Q: What does ML-r2SCAN+U+rVV10 give for RbCdTiCl6 (Cc)?
A: The effective mass of electrons is 16.4 m_0.

Q: What does ML-r2SCAN+U give for Ti₄V(PO₄)₆ (R3̄)?
A: The effective mass of electrons is 19.5 m_0.